# Approximate values from a learned model for possibly hypothetical materials (not first-principles results)

Q: What does ML-r2SCAN+rVV10 with HSE06 band edges give for Al at the Ge position (AlGe) in Mn5Ge5O19 in No. 148 (in the growth that favours it most) (remark: further charges may be stable)?
A: The ΔHf (EF = E_VBM + Eg/2) is 0.59 eV.

Task: estimate the ML model of the study of a defect (r2SCAN, against HSE06's band edges) result for a H interstitial (H_i) in ordered Mg0.75Hg0.25S in No. 215 (remark: further charges may be stable).
Answer: defect formation energy at mid-gap under the most favorable growth conditions 1.06 eV

Q: What does ML-r2SCAN+rVV10 with HSE06 band edges give for Mg at the Cd position (MgCd) in RbCdInP2 in No. 12 (in the growth that favours it most) (remark: further charges may be stable)?
A: The ΔHf (EF = E_VBM + Eg/2) is 0.09 eV.

Q: What does an ML model of the study of a defect (r2SCAN, against HSE06's band edges, with one trapped carrier's self-interaction removed) give for a H interstitial (H_i) in ordered Ga0.5Al1.5O3 in No. 148 (remark: further charges may be stable)?
A: The defect formation energy at mid-gap under the most favorable growth conditions is 1.69 eV.